formula; symmetry; method; bulk modulus [GPa]
Rh2TeS3; Pm; ML-r2SCAN+rVV10; 98
K2MgH3Cl; Pbam; ML-DFT (r2SCAN); 22.2
CoPdS2; P-4m2; ML-DFT (r2SCAN); 88
Ir3Ru3PtRh; P3m1; ML-DFT (r2SCAN); 342
CoSI; Pmmn; ML-r2SCAN+rVV10; 38.2
EuTh2Cu4O; P-4m2; ML-DFT (r2SCAN); 89
Sr3RhSn3; Imm2; ML-DFT (r2SCAN); 41.0
In3Mo2Re3; Pmmm; ML-DFT (r2SCAN); 178
PbLi12S16; P-1; ML-r2SCAN+rVV10; 36.2
SrCaSiSn; Cmmm; ML-DFT (r2SCAN); 42.6
Ba2Zn3Se5; Cm; ML-DFT (r2SCAN); 42.6
ZnAu2O2; P4_12_12; ML-DFT (r2SCAN); 112
Ba2Y2S5; Cmcm; ML-r2SCAN+rVV10; 58
CuMn4GaSe8; F-43m; ML-DFT (r2SCAN); 68
Be8Si3GeN10; P-3m1; ML-DFT (r2SCAN); 209
TiTa6Nb; Amm2; ML-DFT (r2SCAN); 185
Cu2HfV2WO11; C2/c; ML-r2SCAN+U; 102
PrMgSi2SnRu6; P-62m; ML-DFT (r2SCAN); 181
Ag6CoS4; P6_3mc; ML-r2SCAN+rVV10; 69
NiIr3B3; R-3; ML-r2SCAN+rVV10; 268
HfPt4SnP2; P4/mmm; ML-DFT (r2SCAN); 173
Sm2Mn2Re2B15; C2/m; ML-DFT (r2SCAN); 229
BaMn2(PO4)2; P2_1/c; ML-r2SCAN+U; 71
Ta2Ti9Nb2B8C9; R-3m; ML-DFT (r2SCAN); 280